ML-r²SCAN+rVV10 gives trigonal GeO2(10-10)/cubic Y2O3(110) (remark: this method failed a lab check) an interface separation energy of 2.5 J/m2.
ML-r²SCAN+rVV10 gives β-MoTe2(001)/4H-CdBr2(0001) [4H polytype] (remark: this method failed a lab check) an interface separation energy of 0.2 J/m2.